Machine-learning estimates, not calculations

{"compound": "beta-Ga2O3", "space_group": "C2/m", "system": "P on Ga's site next to Si on Ga's site", "method": "ML-estimated HSE06", "binding energy (positive if they attract) (Fermi level at mid-gap) [eV]": -0.48}